These calculated values have been blurred a little, so none is exact

α-aluminum oxide in R-3c, N_O-Y_Al pair by approximate hybrid DFT (HSE06) -> Eb for (N_O-Y_Al)^- from N_O^- + Y_Al^0 (energy cost of separating the pair) -0.3 eV
monoclinic hafnia, Nb_Hf-Sn_Hf pair by approximate hybrid DFT (HSE06) -> Eb for neutral pair from neutral constituents (energy cost of separating the pair) 0.18 eV
gallium(III) nitride, Al_Ga-As_N pair by approximate hybrid DFT (HSE06) -> Eb for (Al_Ga-As_N)^+ from Al_Ga^0 + As_N^+ (energy cost of separating the pair) 0.01 eV
zircon-type hafnium orthosilicate, Al_Si-F_O pair by approximate hybrid DFT (HSE06) (remark: Al_Si–F_O(-2) has rearranged away from the named sites; the host may rearrange around Al_Si–F_O(-2); the host may rearrange around F_O(-1)) -> Eb for (Al_Si-F_O)^2- from Al_Si^- + F_O^- (energy cost of separating the pair) -0.58 eV
β-Ga2O3 in C2/m, C on O's site next to a vacancy of O by approximate hybrid DFT (HSE06) -> Eb for neutral pair from neutral constituents (energy cost of separating the pair) 0.38 eV
β-silicon nitride, C_N-Mg_Si pair by approximate hybrid DFT (HSE06) (remark: C_N–Mg_Si can rearrange into a lower defect) -> Eb for (C_N-Mg_Si)^2+ from C_N^+ + Mg_Si^0 + h⁺ (energy cost of separating the pair) 1.55 eV
diamond cubic Si in Fd-3m, Ga on Si's site next to interstitial Si by approximate hybrid DFT (HSE06) (remark: Ga_Si–Si_i(+1) has rearranged away from the named sites) -> Eb for (Ga_Si-Si_i)^+ from Ga_Si^- + Si_i^2+ (energy cost of separating the pair) 1.72 eV
hexagonal lanthana, Y_La-Va_O pair by approximate hybrid DFT (HSE06) -> Eb for Fermi level at the host's own trapped hole's level (energy cost of separating the pair) 0.15 eV